tetragonal ZnSr2Si2O7 (101) surface (P-42_1m) by ML-r²SCAN => ionisation energy 5.7 eV
Sr3Ga4O9 (P-3) by ML-HSE (remark: without LO-TO splitting) => highest Γ-point phonon frequency 814 cm^-1
trigonal Lu21O24N5 (P312) by ML-r2SCAN, quasi-harmonic to first order => direction-averaged linear expansion coefficient αL(300 K) computed with the r2SCAN functional 6 ×10⁻⁶ K⁻¹
MgLuGaO4 (P2/m) by ML-r²SCAN => predicted band-gap energy 3.5 eV
trigonal ZnRh3Y2 (11-20) surface (P3m1) by ML-BEEF-vdW, on RPBE's structures => BEEF-vdW adsorption energy of OOH 1.8 eV
HfMg3 (I4/mmm), Mg migration by the vacancy mechanism, path: the easiest by ML-r2SCAN on a learned potential's paths => diffusion barrier 0.5 eV
P31c Si3N4(10-10) on P4/nmm BiOCl(001) by ML-r2SCAN+rVV10 (remark: this method failed a lab check) => interfacial work of separation 0.6 J/m^2
Er on GaN(000-1) by ML-r²SCAN => interfacial energy per unit area (γ_int) -3.2 J/m^2